Surrogate-model predictions

crystal	symmetry	system	theory	remark	result
4H-carborundum	-	Au-C pair (Au<sub>C</sub>–C<sub>Si</sub>)	estimated HSE06	-	binding energy of the complex for (Au<sub>C</sub>-C<sub>Si</sub>)<sup>-</sup> formed from Au<sub>C</sub><sup>-</sup> + C<sub>Si</sub><sup>0</sup> (isolated defects minus complex) 1.93 eV
tetragonal stannous oxide	-	Na-Mn pair (Na<sub>Sn</sub>–Mn<sub>i</sub>)	surrogate HSE06	shallow levels aren't counted	charge-state transition level (2+/+) referenced to the VBM 0.49 eV
magnesia	-	Na-P pair (Na<sub>Mg</sub>–P<sub>Mg</sub>)	ML-HSE06	-	binding energy of the complex for (Na<sub>Mg</sub>-P<sub>Mg</sub>)<sup>2-</sup> formed from Na<sub>Mg</sub><sup>-</sup> + P<sub>Mg</sub><sup>-</sup> (isolated defects minus complex) -0.12 eV
cubic scandium(III) oxide	Ia-3, cubic	C hopping between interstitial positions, bixbyite, +2 charge state	surrogate HSE06	-	migration barrier 1.97 eV
monoclinic HfO2	P21/c	As on Hf's site next to Mo on Hf's site	ML-predicted HSE06	shallow levels aren't counted	charge-state transition level (-/2-) referenced to the VBM 4.71 eV
zinc-blende ZnS	F-43m	interstitial F next to interstitial F	ML-predicted HSE06	-	binding energy of the complex for (F<sub>i</sub>-F<sub>i</sub>)<sup>2-</sup> formed from F<sub>i</sub><sup>-</sup> + F<sub>i</sub><sup>-</sup> (isolated defects minus complex) -0.18 eV
GaSb	F-43m	Zr migration by the interstitial mechanism, zinc-blende, charge +2	ML-estimated r²SCAN	-	migration barrier 1.52 eV
InGaZnO4	P2/m	B on Zn's site next to interstitial K, an ordered alloy	ML-HSE06	-	binding energy of the complex for (B<sub>Zn</sub>-K<sub>i</sub>)<sup>2+</sup> formed from B<sub>Zn</sub><sup>+</sup> + K<sub>i</sub><sup>+</sup> (isolated defects minus complex) -0.06 eV
gallium(III) nitride	-	vacancy-Be pair (V<sub>Ga</sub>–Be<sub>i</sub>)	surrogate HSE06	shallow levels aren't counted	charge-state transition level (2+/+) referenced to the VBM 0.02 eV
bixbyite In2O3	Ia-3	Hf on In's site next to P on O's site	surrogate HSE06	shallow levels aren't counted	charge-state transition level (2+/0) referenced to the VBM 1.76 eV
indium(III) phosphide	-	vacancy-mediated C diffusion on the P sublattice, +2 charge state	ML-r²SCAN	-	migration barrier 2.14 eV
monoclinic ordered Hf<sub>0.5</sub>Zr<sub>0.5</sub>O<sub>2</sub>	Pc, monoclinic	Sr-F pair (Sr<sub>Hf</sub>–F<sub>i</sub>), long-range-ordered alloy	ML-predicted HSE06	shallow levels aren't counted	charge-state transition level (0/-) referenced to the VBM 0.95 eV
aluminium nitride	-	As hopping between interstitial positions, +1 charge state	estimated r²SCAN	-	migration barrier 1.13 eV
tetragonal stannic oxide	P4<sub>2</sub>/mnm, tetragonal	vanadium hopping between interstitial positions, rutile, +5 charge state	surrogate r²SCAN	-	migration barrier 0.71 eV
trigonal lanthanum(III) oxide	P-3m1, trigonal	vacancy-mediated As diffusion on the O sublattice, hexagonal, -1 charge state	estimated HSE06	-	migration barrier 3.03 eV
cadmium(II) telluride	-	Br-C pair (Br<sub>Te</sub>–C<sub>i</sub>)	ML-predicted HSE06	-	binding energy of the complex for Fermi energy at the valence band edge (isolated defects minus complex) -0.42 eV
diamond cubic Si	Fd-3m	O on Si's site next to Zn on Si's site	ML-HSE06	shallow levels aren't counted	charge-state transition level (0/-) referenced to the VBM 1.09 eV
alpha-quartz germanium oxide	-	Se-H pair (Se<sub>O</sub>–H<sub>i</sub>)	estimated HSE06	-	binding energy of the complex for (Se<sub>O</sub>-H<sub>i</sub>)<sup>2+</sup> formed from Se<sub>O</sub><sup>+</sup> + H<sub>i</sub><sup>+</sup> (isolated defects minus complex) -0.57 eV
beta-trisilicon tetranitride	P6<sub>3</sub>/m, hexagonal	Hf-P pair (Hf<sub>Si</sub>–P<sub>Si</sub>)	ML-HSE06	-	binding energy of the complex for (Hf<sub>Si</sub>-P<sub>Si</sub>)<sup>3-</sup> formed from Hf<sub>Si</sub><sup>2-</sup> + P<sub>Si</sub><sup>-</sup> (isolated defects minus complex) 1.08 eV
C	Fd-3m	Mg on C's site next to interstitial Ni	surrogate HSE06	-	binding energy of the complex for (Mg<sub>C</sub>-Ni<sub>i</sub>)<sup>-</sup> formed from Mg<sub>C</sub><sup>-</sup> + Ni<sub>i</sub><sup>0</sup> (isolated defects minus complex) 3.52 eV
orthorhombic yttrium trifluoride	Pnma, orthorhombic	Pt hopping between interstitial positions, orthorhombic, +1 charge state	surrogate r²SCAN	-	migration barrier 1.41 eV
wurtzite BeO	P63mc	Ca on Be's site next to Mg on Be's site	ML-HSE06	-	binding energy of the complex for (Ca<sub>Be</sub>-Mg<sub>Be</sub>)<sup>+</sup> formed from Ca<sub>Be</sub><sup>+</sup> + Mg<sub>Be</sub><sup>0</sup> (isolated defects minus complex) 0.31 eV
zinc(II) selenide	-	Cd-Cu pair (Cd<sub>Zn</sub>–Cu<sub>Zn</sub>)	ML-HSE06	shallow levels aren't counted	charge-state transition level (+/0) referenced to the VBM 0.06 eV
gallium(III) phosphide	-	Si hopping between interstitial positions, +2 charge state	ML-estimated HSE06	-	migration barrier 1.11 eV